Compound & Space group & Method & Remark & Result \\
\hline
amorphous Al77Sr23 oxide & - & ML-r²SCAN with HSE06's shift & a learned potential made the glass; this method failed a lab check & n(633 nm) 1.67 \\
FrSi$_{18}$I$_{30}$Br$_{6}$N$_{12}$Cl & #146 & ML-r²SCAN+rVV10 shifted to the HSE06 gap & - & theoretical maximum power conversion efficiency of a 0.5 μm thick solar cell from direct absorption 2 % \\
cubic PtSn$_{2}$(111)/α-BaCu$_{2}$S$_{2}$(101) & - & ML-r²SCAN+rVV10 with HSE06 band edges & this method failed a lab check & hole injection barrier 0.8 eV \\
Sc$_{12}$NiPd$_{3}$Pt$_{4}$ & #156 & ML-r2SCAN & - & reflectance at 633 nm 51 % \\